Note: every value here is a machine-learned estimate of the named method's result; none was calculated or measured. Some random noise has been added.

For one germanium atom in place of a host Si atom at the plane of contact between PtGe (MnP type) and Si(100) (remark: an idealized interface), the interfacial segregation energy expected from ML-predicted r²SCAN is about -0.10 eV.
Turning to Bi on Si's site next to In on Si's site in diamond cubic Si (Fd-3m), the ML-predicted HSE06 binding energy (positive if they attract) (between neutral defects) amounts to 1.59 eV.
The ML-predicted r²SCAN prediction for the interfacial segregation energy of the VIr/Si(111) heterointerface hosting the Al_Si substitutional defect (remark: an idealized interface) is -1.5 eV.
Q: What is the ML-predicted r²SCAN minimum segregation energy (interface minus semiconductor interior, at the most favourable site) for antimony at a site normally held by Ge at the plane of contact between a-La₂O₃ and Ge(100) (remark: an idealized interface; a learned potential made the glass)? A: -0.8 eV.
